Machine-learning estimates for real and hypothetical materials (not first-principles results)

Calculations on hexagonal Ba₂ZnGe₂O₇ [P-6] with ML-r²SCAN+U shifted to the HSE06 gap yield an optical birefringence (λ → ∞) of 0.021. With ML-r2SCAN, we obtain for hexagonal DyNO₄ [P-6m2] an in-plane (ab) electron effective mass of 1.8 m_0. With ML-r2SCAN, we obtain for Ta2Zn3NiO9 [Cc] (at 300 K) a phonon thermal conductivity for a grain size of 100 nm of 2.6 W m-1 K-1. With ML-HSE06, we obtain for cubic Ba₂ScNpO₆ [Fm-3m] an electronic dipole polarizability of 19 Å³ per formula unit. Calculations on IrAu7In2Ba2 [I4/mmm] with ML-r2SCAN yield a volume-normalised absorption cross-section of a small spherical particle in water over 400–700 nm of 22 μm²/μm³. Calculations on rhombohedral YGaAg₂O₆ [R32] with ML-r²SCAN+U yield a total magnetic moment per atom of 0.00 μB per atom. With ML-r2SCAN, we obtain for Sc2In3Ni2Bi3 [P63mc] an elastic stiffness constant C13 of 42 GPa. With ML-r2SCAN, we obtain for ZrMnGa5 [P4/mmm] a B/G of 1.8. Calculations on fluorine at the oxygen position in monoclinic calcium acid pyrophosphate [C2/c] (at the allowed chemical potentials that minimize its formation energy) with ML-r²SCAN with HSE06 band edges (remark: further charges may be stable) yield a defect formation energy ΔH_D,q (q = +1, E_F = E_V) of -2.5 eV. Calculations on tetragonal CsTlTe₂ [I4/mcm] with ML-r²SCAN+rVV10 shifted to the HSE06 gap yield a η_max of an ideal 0.5 μm thick solar cell (direct transitions only) of 13 %. With ML-r2SCAN, we obtain for HfBeBC [P-3m1] a Debye temperature T_D of 693 K. Calculations on orthorhombic In₄Fe₃Co₂Au₂Se₁₂ [Cmcm] with ML-r²SCAN+rVV10 yield a volume-normalised absorption cross-section of a small spherical particle in water over 700–1350 nm of 4.5 μm²/μm³.